Estimated by a model fitted to DFT

Interstitial vanadium diffusion in 4H-carborundum (charge state +2) was studied in ML-estimated r2SCAN, where its migration barrier equals 3.09 eV.